Estimated by a model fitted to DFT

Ag(Ga)–S(N) in wurtzite GaN was studied in ML-predicted HSE06 (remark: shallow levels aren't counted), where its trap level E_t − E_v (0/−) equals 1.15 eV. Within surrogate HSE06, Be on Zr's site next to Mg on Zr's site in monoclinic ZrO2 (P21/c) is found to have a complex binding energy (Be(Zr)× + Mg(Zr)× ⇌ (Be(Zr)-Mg(Zr))×, energy released on pairing) of 1.4 eV.